Estimates, from a fitted model

Table. ML-estimated highest phonon frequency [cm⁻¹].
SrIn2Cu2O6 = 637
NdLaMnNiO6Pb0.1 = 664
Li1.76Mn3Ni1.24O8 = 658
Mn0.5Fe0.5CO3 = 1434
Li2PdC2 = 1950
Rb2Te2Pd = 184
Na6HgF8 = 353
CsZnP = 313
Ni2As0.3P1.7O7 = 1176
CsGaF4 [I41/a] = 598
Ni2FeH6 = 1484
Na2CdTiS4 = 428
Ga0.05In3.95Te3 = 171
LiMgAlP2 = 432
Pb0.31Sn0.69Se = 66.2
Ti0.83Nb0.17C [Fm-3m] = 680
Sm2MgTe4 = 207
FeH2C2O5 = 2765
Zr0.93Sc0.07O1.9091 [P42/nmc] = 695
As2BIn = 627
K2HfAg2GeSe6 = 275
BiSeCl (bismuth selenochloride) = 227
Mn3OsO6 = 700
Co2InFeO6 = 675
I4Se = 220
Rb2PdBr4 (rubidium tetrabromopalladate) = 241
NaZnAl2P3O12 = 1243
NiCS3 = 1184
NiPt2 = 230
ScNbCu6S8 [P-4m2] = 428
BaIn = 94.2
Lu2MoO6 = 878